Approximate values from a learned model for known or invented materials (not simulated directly):

Nb3RhC2 (space group P6_3/mmc, no. 194)
functional: ML-r2SCAN
formation energy: -0.56 eV per atom

P63/mmc AgAlO2(11-20) on P-3m1 ZrS2(0001)
functional: ML-r2SCAN+rVV10 with HSE06 band edges
valence offset (film less substrate): 0.53 eV